Machine-learning estimates, not calculations

[ML-predicted HSE06] diamond-cubic Ge, In on Ge's site next to Pd on Ge's site (remark: shallow levels aren't counted): ε(-1/-2) above the valence band maximum = 0.75 eV
[estimated HSE06] β-Si3N4, substitutional Zr on the Si site adjacent to substitutional C on the N site: binding energy of the complex formed via C_N(+1) + Zr_Si(0) → C_N–Zr_Si(+1) = -0.3 eV
[ML-HSE06] rutile TiO2 (space group P42/mnm), Cu substituting for Ti next to a Ni atom at an interstitial site: binding energy of the -2 complex = 0.7 eV
[estimated HSE06] alpha-Al2O3 (space group R-3c), nearest-neighbor pair of Lu at an Al site and Lu in place of one Al atom (remark: shallow levels aren't counted): transition level above valence band (+2/+1) = 0.16 eV
[ML-predicted HSE06] tungstenite (WS2) (space group P63/mmc), Cu_W-V_W complex: binding energy of the -2 complex = 1.08 eV
[surrogate r2SCAN] Cu2O, S in interstitial configuration [+2], cuprite: migration barrier = 0.72 eV
[surrogate HSE06] HfZrO4 (space group Pc), Mg_Hf-Ti_Zr pair, an ordered alloy: energy gain upon Mg_Hf(0) + Ti_Zr(0) → Mg_Hf–Ti_Zr(0) = 0.4 eV
[ML-HSE06] fluorite CaF2, complex of substitutional germanium on the calcium sublattice and yttrium in place of one calcium atom: binding energy of the pair in charge state +3 = -0.43 eV
[estimated r2SCAN] InP, interstitially diffusing Mn carrying total charge +3, zinc-blende: migration enthalpy = 1.18 eV
[surrogate HSE06] 4H-SiC, In in place of one Si atom next to a Si vacancy (remark: shallow levels aren't counted): transition level above valence band (-1/-2) = 1.77 eV
[ML-HSE06] zinc-blende CdTe, substitutional P on the Te site paired with substitutional Ti on the Cd site at nearest-neighbour distance (remark: shallow levels aren't counted): ε(0/-1) − E_V = 1.17 eV
[surrogate HSE06] zinc-blende ZnSe, Fe interstitial in charge state +2: migration barrier = 0.7 eV